Estimated by a model fitted to DFT

formula	functional	remark	work of separation W_sep [J/m²]
P63/mmc MnSb(10-11) on Cmcm CaSO4(100)	estimated r2SCAN+rVV10	this method failed a lab check: work of separation	0.5
4H SiC(10-10) on Fm-3m PbS(100)	estimated r2SCAN+rVV10	-	1.8
orthorhombic Al₄CO₄(010)/orthorhombic Mg₂SiO₄(100) stack	estimated r2SCAN+rVV10	-	0.8
NbC(001)–Sc(0001) interface	estimated r2SCAN+rVV10	this method has passed no lab check, and failed one on pairs that react	3.2
tetragonal ZrS(001)/tetragonal Pd₄Se(001) stack	estimated r2SCAN+rVV10	-	2.5
trigonal Mg₄Nb₂O₉(0001)/trigonal Ba₅Nb₄O₁₅(0001) stack	estimated r2SCAN+rVV10	-	1.5
tetragonal TiAl(101)/monoclinic CoGe(100) stack	estimated r2SCAN+rVV10	-	3.5
trigonal Ge₂As₂Te₅(0001)/rhombohedral CuRhO₂(112̄0) stack	estimated r2SCAN+rVV10	-	1.1
Cm ScAl3N4(010) [wurtzite (11-20)] on Fm-3m K2Te(111)	estimated r2SCAN+rVV10	-	0.5
orthorhombic AlInN₂(100) [wurtzite (11-20)]/orthorhombic InGaN₂(100) [wurtzite (11-20)] stack	estimated r2SCAN+rVV10	-	4.1
cubic SrPd₂(111)/cubic Co₂FeGa(100) stack	estimated r2SCAN+rVV10	-	2.4
rhombohedral Pt₃Te₄(0001)/trigonal SrMg₂As₂(0001) stack	estimated r2SCAN+rVV10	this method failed a lab check: work of separation	0.5
Pt(111) on LaPO4(010) (monazite structure)	estimated r2SCAN+rVV10	this method failed a lab check: a work of adhesion's change between two substrates	0.7
tetragonal PbTiO₃(100)/orthorhombic Rb₂Se₃(010) stack	estimated r2SCAN+rVV10	-	0.7
tetragonal CoSn₂(100)/cubic Rb₂Se(111) stack	estimated r2SCAN+rVV10	this method failed a lab check: work of separation	0.5
Fm-3m Ag(111) on P21/c Pd7Se2(10-1)	estimated r2SCAN+rVV10	-	2.3
hexagonal Zr₃Al₃C₅(0001)/orthorhombic YGe(010) stack	estimated r2SCAN+rVV10	-	2.3
baddeleyite-structured ZrO₂(111)–CuAu(101) interface	estimated r2SCAN+rVV10	this method failed a lab check: a work of adhesion's change between two substrates	0.9
cubic YbIn(110)/tetragonal BiOCl(001) stack	estimated r2SCAN+rVV10	this method failed a lab check: work of separation	0.7
tetragonal BaNb₄O₆(001)/hexagonal NbSe₂(0001) stack	estimated r2SCAN+rVV10	-	1.3
Immm Nb3B4(001) on Im-3m Ta(110)	estimated r2SCAN+rVV10	-	4.5
Pm-3m YPt3(100) on P63/mmc Ru2B3(10-11)	estimated r2SCAN+rVV10	-	4.4
orthorhombic Pt₂Ge₃(100)/cubic Al(111) stack	estimated r2SCAN+rVV10	-	2.7
P63/mmc Tm(0001) on P4/mmm TiAl(110)	estimated r2SCAN+rVV10	-	2.7
hexagonal Ru(101̄1)/cubic Na(110) stack	estimated r2SCAN+rVV10	-	1.7
S-terminated Ti₂SC(0001)–Y(0001) interface	estimated r2SCAN+rVV10	this method has passed no lab check, and failed one on pairs that react	3.5
Pnma PdSi(011) on P42/mnm MoO2(100)	estimated r2SCAN+rVV10	-	1.4
cubic NdPt₂(110)/cubic HfMo₂(110) stack	estimated r2SCAN+rVV10	-	4.8
tungsten carbide-structured TaN(101̄0)–NiAl(110) interface	estimated r2SCAN+rVV10	this method has passed no lab check, and failed one on pairs that react	1.8
hexagonal BaNiO₃(101̄0)/trigonal BaSb₂O₆(112̄0) stack	estimated r2SCAN+rVV10	-	0.7
trigonal SnS₂(0001)/orthorhombic LiC(101) stack	estimated r2SCAN+rVV10	-	0.4
hexagonal ThIr₅(0001)/cubic NbRh₃(111) stack	estimated r2SCAN+rVV10	-	5.4